Estimates, from a fitted model

ML-estimated refraction index:
ScAuO3 (scandium gold oxide) | 2.37
K3Mn2Br7 (potassium manganese bromide) | 1.73
Rb2LiTiF6 (rubidium lithium titanium fluoride) | 1.46
Fe2O12Se3 | 1.91
Tl2Sc2(SO4)3 | 1.74
B8CuO16Sc2 | 1.72
Te0.95Se0.05 | 4.88
Ba2F2O | 1.66